ML estimates.

Q: What does ML-r²SCAN give for Rb12AcGd3Sc8O24 [P-1]?
A: The electron Frohlich coupling is 3.11.

Q: What does ML-r²SCAN give for Y3Ti2Zn9 [Immm]?
A: The least unscreened plasma energy over polarisations is 1.93 eV.

Task: estimate the ML-r²SCAN+rVV10 result for NaPaI6 [C2/m].
Answer: predicted least direct gap 1.50 eV

Task: estimate the ML-r²SCAN result for Ba2CdF6 [Cmce] (at a temperature of 300 K).
Answer: median speed (heat carriers) 1.98 km/s